Q: What does ML-r2SCAN give for Sc3Ir3Ge2Co (space group C2/m)?
A: The enthalpy of formation is -0.87 eV/atom.

Task: estimate the ML model of the study of a defect (r2SCAN, against HSE06's band edges, with one trapped carrier's self-interaction removed) result for a Li dopant on a Mg site (Li_Mg) in magnesium nitride Mg₃N₂ (space group Ia3̄) (remark: further charges may be stable).
Answer: mid-gap defect formation energy in the most favourable chemical-potential limit 1.48 eV